Machine-learning estimates, not calculations

Task: estimate the estimated r2SCAN+rVV10 result for hexagonal magnesium telluride (10-10) covered by antifluorite potassium sulfide (111).
Answer: W_sep 0.5 J m⁻²

Q: What does estimated r2SCAN+rVV10 give for tantalum(110) on top of YB-terminated aluminium diboride-structured yttrium diboride (11−21) (remark: this method has passed no lab check, and failed one on pairs that react)?
A: The W_sep is 4 J m⁻².

Task: estimate the estimated r2SCAN+rVV10 result for cubic cadmium telluride (110) covered by tetragonal CuAu(110) (remark: this method failed a lab check: work of separation).
Answer: W_sep 1 J m⁻²

Task: estimate the estimated r2SCAN+rVV10 result for orthorhombic distrontium germanide (010) covered by rhombohedral sodium nitrate (10-14).
Answer: W_sep 0.9 J m⁻²